# Learned estimates of DFT results for possibly hypothetical materials (not first-principles results)

Crystal  Symmetry  Functional  Electron effective mass [m_e]
Na2Li2RuO4  C2/m, #12  ML-DFT-r2SCAN  8.2
Mg4In2CuAgTe7S  C2/m, #12  ML-r²SCAN+rVV10  0.220
KYVBr6  P-31c, #163  ML-r²SCAN+U+rVV10  9.4
Nd3SbSe3  R3c  ML-DFT-r2SCAN  0.47
Al2SnI8  C2/m, #12  ML-r²SCAN+rVV10  0.96
NpO(NbO4)  C2/c, #15  ML-DFT-r2SCAN  2.46
LiBi3Se2S6  C2/m, #12  ML-DFT-r2SCAN  0.30
ordered CsSn0.5Ge0.5Te2  C2, #5  ML-r²SCAN+rVV10  0.68
Rb2TlMoCl6  Fm-3m, #225  ML-r²SCAN+U+rVV10  1.35
H7C4SN4O4  I212121  ML-r²SCAN+rVV10  8.6
La6CrGe2S14  P1  ML-DFT-r2SCAN  4.7
NaAg2GaF6  P21/c, #14  ML-DFT-r2SCAN  0.51